NaNdF4 (#143) / ML-HSE06 (remark: 4f levels left out) / predicted electronic band gap: 9.68 eV
Ba3SrMg (C2/m) / ML-HSE06 with spin-orbit coupling / predicted electronic band gap: 0.00 eV
Cs3SnPS7 (#2) / ML-HSE06 / predicted electronic band gap: 3.25 eV
CdInAlAs2Te (#186) / ML-HSE06 / predicted electronic band gap: 1.20 eV
Co2Te3 (#8) / ML-HSE06 / predicted electronic band gap: 0.00 eV
Cu3CdS4 (#215) / ML-HSE06 / predicted electronic band gap: 0.00 eV
seleninyl fluoride (#63) / ML-HSE06 / predicted electronic band gap: 5.45 eV
Sr2CuTiS5 (Cmc21) / ML-HSE06 / predicted electronic band gap: 0.00 eV
Mn2Cd4FeP5O20 (Amm2) / ML-HSE06 / predicted electronic band gap: 3.07 eV
sodium hexachlorostannate (#148) / ML-HSE06 / predicted electronic band gap: 4.43 eV
Lu3Y13O24 (#1) / ML-HSE06 / predicted electronic band gap: 5.61 eV
Cu2InSe3 (Fdd2) / ML-HSE06 / predicted electronic band gap: 0.00 eV
BaSrMg2Be4CdN6 (P-1) / ML-HSE06 / predicted electronic band gap: 2.76 eV
Ca8Nb5Sb6P4 (#122) / ML-HSE06 / predicted electronic band gap: 0.00 eV
Cs3Sb2I6Cl3 (#164) / ML-HSE06 / predicted electronic band gap: 2.04 eV
CaEu2TcO6 (P21/m) / ML-HSE06 / predicted electronic band gap: 0.77 eV
Al21TlGa8O44 (#8) / ML-HSE06 / predicted electronic band gap: 4.64 eV
Rb6YTi3NbTe3O22 (#2) / ML-HSE06 / predicted electronic band gap: 3.88 eV
Ti2PtTe6 (C2/m) / ML-HSE06 / predicted electronic band gap: 0.00 eV
Cs5K5Sc2ZnSb6 (#1) / ML-HSE06 / predicted electronic band gap: 1.66 eV
BeCd9Hg2S12 (#82) / ML-HSE06+D3 / predicted electronic band gap: 2.03 eV
La3Sb2Se (#71) / ML-HSE06 / predicted electronic band gap: 0.00 eV
EuRh2B2N (#139) / ML-HSE06 / predicted electronic band gap: 0.00 eV
Ca7GeNb8Cl48 (#160) / ML-HSE06 / predicted electronic band gap: 1.34 eV